Q: What does an ML model of a dielectric-dependent hybrid + spin-orbit coupling give for the junction between Ca0.5Pb0.5TiO3 and PbSnO3 on a (001) La0.5Bi0.5ScO3 substrate (remark: this method failed a lab check)?
A: The hole barrier from the first layer into the second is 0.64 eV.

Task: estimate the ML-r2SCAN result for Mg2La/AlN(0001).
Answer: interface energy 1.31 J/m²

Task: estimate the ML-r2SCAN result for Cu7SnS8 [F-43m].
Answer: mean linear thermal expansion at 300 K 10.1 ppm/K

Q: What does ML-r2SCAN give for Ca4GaCo4N5 [P2/c]?
A: The predicted band gap is 0.00 eV.